Estimates, from a fitted model

Columns: ML-estimated dielectric constant; ML-estimated shear modulus [GPa]
Co0.2Fe0.8O, 17.5, 53
Ba2Y0.94Al0.06NbCe0.016O6.032, 41.4, 83
Ba2PrTaO6, 40.3, 56
SrFeGaO4, 12.2, 36.9
Y7Sc3Se6S9, 16.4, 30.6
BaCa(MoO4)2, 9.8, 31.3
tetragonal PbSn0.6Ti0.4O3 (space group P4mm), 717, 52
Sr5Ta3.8Nb0.2O15, 34.9, 65
ZnSb2PbO7, 19.1, 65
BaHfGeO5, 13.5, 51
NaBa4(TlN2)3 (space group Im-3m), 21.4, 28.3
Zn2HoNbLa0.0011Ce0.0169O6.036, 21.3, 67
GdFe2O4, 21.0, 53
K2PrNdGeSe6, 13.0, 15.8
cubic Al2Re2O7 (space group Fd-3m), 14.4, 124
Ba2Y0.2NbIn0.8Mo0.02O6.06, 36.2, 81
TaIO2, 25.9, 39.1
Ba2MnO4, 17.1, 45.7
TbZn4As2RhO12, 10.1, 44.4
monoclinic Na2Pd(PO4)2 (space group C2/m), 6.4, 25.4
Lu3ReO8 (space group P21/m), 18.7, 73
NaBi4ClO6, 21.5, 21.7
LiMg0.8Zn0.2VO4, 8.7, 52
Cl0.05Br0.95, 4.72, 4.76
Nb2Ca3Fe3P2O16, 14.8, 43.5
Ga6Se7, 10.1, 19.5
PrBa2NO6, 19.5, 38.3
NbSr2GdO6, 31.6, 67
Ca0.49Sr0.51MnO3, 37.1, 100
cubic BaY2S4 (space group I-43d), 13.8, 33.2
Mg0.87Fe0.13O, 10.5, 112
LaTaGeSe6, 21.0, 19.1